Surrogate-model predictions

With ML-predicted r²SCAN+rVV10, we obtain for Fd-3m HfW2(100) on P-4m2 Si3Ge(112) [diamond structure (110)] (remark: this method failed a lab check: work of separation) a W_sep of 4.59 J/m2.
Calculations on orthorhombic Pd7Se4(100)/orthorhombic perovskite NaMgF3(010) with ML-predicted r²SCAN+rVV10 (remark: this method failed a lab check: work of separation) yield a W_sep of 0.48 J/m2.
With ML-predicted r²SCAN+rVV10, we obtain for tetragonal Sn(110)/rhombohedral Al4C3(0001) (remark: this method failed a lab check: work of separation) a W_sep of 0.59 J/m2.
With ML-predicted r²SCAN+rVV10, we obtain for hexagonal Hf2S(0001)/monoclinic Bi2O3(010) (remark: this method failed a lab check: work of separation) a W_sep of 2.85 J/m2.
Calculations on CsCl-type LiTl(110)/wurtz-stannite AgCd2GaS4(100) with ML-predicted r²SCAN+rVV10 (remark: this method failed a lab check: work of separation) yield a W_sep of 1 J/m2.
Calculations on P4/mmm TiAl(101) on I-42m Cu2ZnGeSe4(103) with ML-predicted r²SCAN+rVV10 (remark: this method failed a lab check: work of separation) yield a W_sep of 2.16 J/m2.
With ML-predicted r²SCAN+rVV10, we obtain for hexagonal InN(11-20)/tetragonal Ga2AsP(100) [zincblende (110)] a W_sep of 1.4 J/m2.
With ML-predicted r²SCAN+rVV10, we obtain for NiAl(110)/TiSi2(001) (C49 type) (remark: this method has passed no lab check, and failed one on pairs that react) a W_sep of 2.85 J/m2.
Calculations on tetragonal MoO2(100)/AlB2-type YbSi2(11-20) with ML-predicted r²SCAN+rVV10 yield a W_sep of 1.22 J/m2.
With ML-predicted r²SCAN+rVV10, we obtain for monoclinic Ba3As14(010)/rock-salt KI(110) a W_sep of 0.32 J/m2.
With ML-predicted r²SCAN+rVV10, we obtain for α-Ga(100)/hexagonal Ta5N6(0001) a W_sep of 2.32 J/m2.
With ML-predicted r²SCAN+rVV10, we obtain for orthorhombic PdGe(101)/orthorhombic BaH2(011) (remark: this method failed a lab check: work of separation) a W_sep of 1.32 J/m2.
With ML-predicted r²SCAN+rVV10, we obtain for cubic ScB12(100)/trigonal Ti3O(10-11) a W_sep of 4.8 J/m2.
Calculations on rutile IrO2(101)/orthorhombic NiGe(001) with ML-predicted r²SCAN+rVV10 yield a W_sep of 2.05 J/m2.
With ML-predicted r²SCAN+rVV10, we obtain for Pa-3 PdSb2(110) on P6/mmm ScB2(10-11) a W_sep of 2.23 J/m2.
Calculations on MoSi2-type TaNi2(110)/cubic CrN(100) with ML-predicted r²SCAN+rVV10 (remark: this method failed a lab check: work of separation) yield a W_sep of 2.43 J/m2.
Calculations on F-43m ZnTe(111)B on R-3 MnTiO3(0001) with ML-predicted r²SCAN+rVV10 yield a W_sep of 0.78 J/m2.
With ML-predicted r²SCAN+rVV10, we obtain for Pm-3m TbZn(110) on P63/mmc Ti3Al(0001) a W_sep of 2.96 J/m2.
With ML-predicted r²SCAN+rVV10, we obtain for NiAl(110)/tugarinovite-type MoO2(010) (remark: this method has passed no lab check, and failed one on pairs that react) a W_sep of 1.2 J/m2.
Calculations on hexagonal BeO(10-10)/monoclinic Ga4GeO8(20-1) with ML-predicted r²SCAN+rVV10 yield a W_sep of 0.68 J/m2.
Calculations on cubic ScSe(100)/orthorhombic La2TiO5(100) with ML-predicted r²SCAN+rVV10 (remark: this method failed a lab check: work of separation) yield a W_sep of 1.59 J/m2.
Calculations on tetragonal Ir3Si(101)/A15 Cr3Si(100) with ML-predicted r²SCAN+rVV10 yield a W_sep of 4.9 J/m2.
Calculations on A15 Nb3Te(111)/trigonal TiTe2(0001) with ML-predicted r²SCAN+rVV10 yield a W_sep of 1.88 J/m2.
Calculations on L10 MnPt(101)/zircon-type NbBO4(110) with ML-predicted r²SCAN+rVV10 (remark: this method failed a lab check: work of separation) yield a W_sep of 1.68 J/m2.
With ML-predicted r²SCAN+rVV10, we obtain for cubic YMg(111)/perovskite GdGaO3(110) (remark: this method failed a lab check: work of separation) a W_sep of 2.36 J/m2.
Calculations on hexagonal Zr5Al3C(10-10)/anti-ThCr2Si2-type Gd2BiO2(001) with ML-predicted r²SCAN+rVV10 yield a W_sep of 2.5 J/m2.
With ML-predicted r²SCAN+rVV10, we obtain for hexagonal Li3P(0001)/tetragonal TlInTe2(100) a W_sep of 0.33 J/m2.
Calculations on La(001)/FeB-type ZrSi(210) with ML-predicted r²SCAN+rVV10 (remark: this method has passed no lab check, and failed one on pairs that react) yield a W_sep of 2.27 J/m2.
Calculations on I4/mcm Mo2B(001) on Fm-3m Pt(100) with ML-predicted r²SCAN+rVV10 yield a W_sep of 6.33 J/m2.
Calculations on orthorhombic ScSi(111)/rhombohedral MoB2(10-11) with ML-predicted r²SCAN+rVV10 yield a W_sep of 3.16 J/m2.
With ML-predicted r²SCAN+rVV10, we obtain for hexagonal Hf5Al3N(0001)/fcc Rh(100) a W_sep of 5.53 J/m2.
Calculations on L12 VIr3(111)/trigonal CaMg2Bi2(0001) with ML-predicted r²SCAN+rVV10 (remark: this method failed a lab check: work of separation) yield a W_sep of 2.08 J/m2.